Machine-learning estimates, not calculations

1. theta-Al2O3 (space group C2/m), Fe on Al's site next to Ga on Al's site: ML-estimated HSE06 stabilization energy of the pair in Fe_Al(0) + Ga_Al(0) → Fe_Al–Ga_Al(0) -0.04 eV
2. cubic BN, nearest-neighbour configuration of a single B vacancy and one Li atom in an interstitial position: ML-HSE06 binding energy evaluated at the conduction band's bottom 5.18 eV